Estimates for ideal, clean interfaces

{"formula": "P4/mbm Nb3B2(100) on Pm-3n Mo3Si(100)", "xc": "surrogate r2SCAN+rVV10", "work of separation [J/m²]": 4.6}
{"formula": "I4/mcm Fe2B(211) on Cmcm LaRh(010)", "xc": "surrogate r2SCAN+rVV10", "work of separation [J/m²]": 2.5}
{"formula": "Rh (001) deposited on Zr-terminated aluminium diboride-structured ZrB₂ (0001)", "xc": "surrogate r2SCAN+rVV10", "remark": "this method has passed no lab check, and failed one on pairs that react", "work of separation [J/m²]": 6.3}
{"formula": "rhombohedral Ge₄As₂Te₇ (0001) grown on monoclinic Bi₂O₃ (10-1)", "xc": "surrogate r2SCAN+rVV10", "work of separation [J/m²]": 0.2}
{"formula": "R-3m GeSb2Te4(0001) on C2221 Y3TaO7(110)", "xc": "surrogate r2SCAN+rVV10", "work of separation [J/m²]": 0.4}
{"formula": "tetragonal MnAl (201) grown on tetragonal TiAl (101)", "xc": "surrogate r2SCAN+rVV10", "work of separation [J/m²]": 3.3}
{"formula": "tetragonal Hf₃Si₂ (100) grown on cubic Rb₂PtCl₆ (100)", "xc": "surrogate r2SCAN+rVV10", "remark": "this method failed a lab check: work of separation", "work of separation [J/m²]": 1}
{"formula": "C15 YPt₂ (110) grown on trigonal Te (10-10)", "xc": "surrogate r2SCAN+rVV10", "remark": "this method failed a lab check: work of separation", "work of separation [J/m²]": 1.9}
{"formula": "Ba (110) deposited on WC-terminated ζ-Fe2N-structured W₂C (110)", "xc": "surrogate r2SCAN+rVV10", "remark": "this method has passed no lab check, and failed one on pairs that react", "work of separation [J/m²]": 2.2}
{"formula": "body-centered tetragonal In (001) grown on L12 Ni₃Si (100)", "xc": "surrogate r2SCAN+rVV10", "work of separation [J/m²]": 3.4}
{"formula": "fcc Ni (100) grown on monoclinic HfZrO₄ (001) [ferroelectric hafnia (100)]", "xc": "surrogate r2SCAN+rVV10", "remark": "this method failed a lab check: work of separation", "work of separation [J/m²]": 2.1}
{"formula": "I4/mmm TiH2(101) on Cmc21 Mg2PN3(100)", "xc": "surrogate r2SCAN+rVV10", "remark": "this method failed a lab check: work of separation", "work of separation [J/m²]": 1.3}
{"formula": "Cr (110) deposited on cuprite-structured Cu₂O (111)", "xc": "surrogate r2SCAN+rVV10", "remark": "this method failed a lab check: a work of adhesion's change between two substrates", "work of separation [J/m²]": 3}
{"formula": "Cmcm YGe3(010) on Pnma Cr3C2(001)", "xc": "surrogate r2SCAN+rVV10", "work of separation [J/m²]": 4}
{"formula": "cubic RuAl (111) grown on cubic Cs₂PbCl₆ (110)", "xc": "surrogate r2SCAN+rVV10", "remark": "this method failed a lab check: work of separation", "work of separation [J/m²]": 1.6}
{"formula": "Pd (001) deposited on Al-terminated 211 MAX-structured Nb₂AlC (0001)", "xc": "surrogate r2SCAN+rVV10", "remark": "this method has passed no lab check, and failed one on pairs that react", "work of separation [J/m²]": 5.2}
{"formula": "rock-salt LaBi (100) grown on trigonal TiTe₂ (0001)", "xc": "surrogate r2SCAN+rVV10", "work of separation [J/m²]": 0.7}
{"formula": "rhombohedral LiPb (11-20) grown on tetragonal SrTiN₂ (001)", "xc": "surrogate r2SCAN+rVV10", "remark": "this method failed a lab check: work of separation", "work of separation [J/m²]": 0.7}
{"formula": "fcc Cu (110) grown on orthorhombic Pb₃O₄ (100)", "xc": "surrogate r2SCAN+rVV10", "remark": "this method failed a lab check: work of separation", "work of separation [J/m²]": 1.8}
{"formula": "tetragonal TiAl₃ (001) grown on orthorhombic SrNb₆O₁₆ (010)", "xc": "surrogate r2SCAN+rVV10", "remark": "this method failed a lab check: work of separation", "work of separation [J/m²]": 2.3}
{"formula": "Cu(001) on NbB(111) (CrB structure)", "xc": "surrogate r2SCAN+rVV10", "remark": "this method has passed no lab check, and failed one on pairs that react", "work of separation [J/m²]": 3.4}
{"formula": "C40 NbGe₂ (10-11) grown on tetragonal YB₄ (100)", "xc": "surrogate r2SCAN+rVV10", "work of separation [J/m²]": 2.1}
{"formula": "C15 NdMg₂ (100) grown on cubic RuAl (110)", "xc": "surrogate r2SCAN+rVV10", "work of separation [J/m²]": 3}
{"formula": "P4/mbm Nb3Si2(110) on I41md NbP(101)", "xc": "surrogate r2SCAN+rVV10", "work of separation [J/m²]": 4.2}